Estimates, from a fitted model

Similarly, the ML-estimated Debye temperature of BaAg2SiSe4 is 177 kelvins.
Similarly, the ML-estimated Debye temperature of Ga1.9Cu0.09S2.91 is 338 kelvins.
Similarly, the ML-estimated Debye temperature of Ag1 Rb2 Sb1 is 134 kelvins.
Similarly, the ML-estimated Debye temperature of TiMnSi is 550 kelvins.
Similarly, the ML-estimated Debye temperature of AlGaPd2 is 312 kelvins.
Similarly, the ML-estimated Debye temperature of Li0.04Na0.96Cl (Fm-3m) is 313 kelvins.
Similarly, the ML-estimated Debye temperature of AgInSe0.8O0.2S is 197 kelvins.
Similarly, the ML-estimated Debye temperature of Be1 Sb1 Tl1 is 221 kelvins.
Similarly, the ML-estimated Debye temperature of Cr0.87Co0.13 is 663 kelvins.
Similarly, the ML-estimated Debye temperature of Al9 Ba1 Ni2 is 490 kelvins.